Estimates, from a fitted model

# ML-estimated hardness [GPa]
Cr0.96Fe0.04, 6.5
Mn0.22Fe0.78, 3.53
P0.97Ni0.03, 4.01
AgCdGa5S9, 3.38
Zr0.8La0.2O1.926, 12.1
Cu2.64Ag0.02B2Rh5, 7.1
HfPtMoC3, 13.0
Cmmm AlB2Ti2, 12.9